Surrogate-model predictions

monoclinic ZrO2 (P21/c), Fe_i-Zr_i | ML-HSE06 hybrid DFT | binding energy of the complex (energy released on pairing) for neutral pair from neutral constituents 0.78 eV
diamond cubic Si (Fd-3m), Ga on Si's site next to interstitial Cl | ML-estimated HSE06 hybrid DFT | binding energy of the complex (energy released on pairing) for n-type limit, E_F = E_c 0.69 eV
monoclinic HfO2 (P21/c), P on Hf's site next to Si on Hf's site | estimated HSE06 hybrid DFT | binding energy of the complex (energy released on pairing) for (P_Hf-Si_Hf)• from P_Hf• + Si_Hf× 0.92 eV
wurtzite GaN (P63mc), Li_Ga-Cl_i | ML-HSE06 hybrid DFT | binding energy of the complex (energy released on pairing) for (Li_Ga-Cl_i)′ from Li_Ga′′ + Cl_i• 2.43 eV
θ-Al2O3, F_O-P_Al | surrogate HSE06 hybrid DFT | binding energy of the complex (energy released on pairing) for neutral pair from neutral constituents 1.85 eV
zinc-blende CdTe (F-43m), P on Cd's site next to interstitial Co | ML-predicted HSE06 hybrid DFT | binding energy of the complex (energy released on pairing) for (P_Cd-Co_i)•• from P_Cd• + Co_i• -0.02 eV
4H-SiC, Ga_Si-N_Si | ML-HSE06 hybrid DFT | binding energy of the complex (energy released on pairing) for (Ga_Si-N_Si)′′ from Ga_Si′ + N_Si′ -0.2 eV
beta-Ga2O3 (C2/m), Cl_O-Mo_Ga | estimated HSE06 hybrid DFT | binding energy of the complex (energy released on pairing) for (Cl_O-Mo_Ga)••• from Cl_O• + Mo_Ga•• -1.03 eV
zincblende Si0.5Ge0.5, Cr_i-Cr_i, chemically ordered alloy | ML-HSE06 hybrid DFT | binding energy of the complex (energy released on pairing) for neutral pair from neutral constituents 1 eV
2H-MoS2 (P63/mmc), interstitial Ni next to interstitial O | ML-HSE06 hybrid DFT | binding energy of the complex (energy released on pairing) for (Ni_i-O_i)× from Ni_i× + O_i× 0.18 eV
cubic In2O3, C_O-Se_O | ML-predicted HSE06 hybrid DFT | binding energy of the complex (energy released on pairing) for (C_O-Se_O)•••• from C_O•••• + Se_O× 0.47 eV
rhombohedral perovskite LaAlO3, C_O-Cu_Al | surrogate HSE06 hybrid DFT | binding energy of the complex (energy released on pairing) for (C_O-Cu_Al)′′′ from C_O′ + Cu_Al′′ -0.06 eV